Machine-learning estimates (not first-principles results).

compound, space group, system, theory, migration energy barrier [eV]
Na2MnSiO4, Pc, "interstitial oxygen diffusion, ion charge: -2, path: the easiest", ML-HSE06 on a learned potential's paths, 0.66
NbOs3, Pm-3m, "osmium vacancy hopping, path: the easiest", ML-r2SCAN on a learned potential's paths, 2.07
ZnSe, F-43m, "Se migration by the interstitial mechanism, path: the easiest", ML-r2SCAN+rVV10 on a learned potential's paths, 0.21
Y3MoN5, P2_1/m, "nitrogen vacancy hopping, ion charge: -3, path: the easiest", ML-HSE06 on a learned potential's paths, 1.40
Sr2Ta5O9, P4/mmm, "interstitial oxygen diffusion, path: the easiest", ML-r2SCAN on a learned potential's paths, 0.73
ZnF2, P4_2/mnm, "fluorine vacancy hopping, ion charge: -1, path: the easiest", ML-HSE06 on a learned potential's paths, 0.51
CsTl(SO4)2, P-3, "O migration by the vacancy mechanism, charge: -2, path: the easiest", ML-HSE06 on a learned potential's paths, 0.84
Ca3MgFe4(CO3)10, P1, "Ca migration by the vacancy mechanism, charge: 2, path: the easiest", ML-HSE06 on a learned potential's paths, 1.60
AuAlSeS, R3m, "Al migration by the vacancy mechanism, charge: 1, path: the easiest", ML-HSE06 on a learned potential's paths, 1.26
Ti2W5, R-3m, "interstitial tungsten diffusion, path: the easiest", ML-r2SCAN on a learned potential's paths, 0.38
Sc2Ta3C4, C2/m, "carbon vacancy hopping, path: the easiest", ML-r2SCAN on a learned potential's paths, 4.05
Na3VO4, I-42m, "interstitial vanadium diffusion, ion charge: 2, path: the easiest", ML-r2SCAN on a learned potential's paths, 1.27